Calculated results with some random noise added

monoclinic ZrO2 (P2_1/c, monoclinic), complex formed by a carbon-on-oxygen substitution and a chlorine-on-oxygen substitution; approximate HSE06 (remark: a level of C_O–Cl_O may be missing); (-/2-) thermodynamic transition level above the valence band edge: 5.56 eV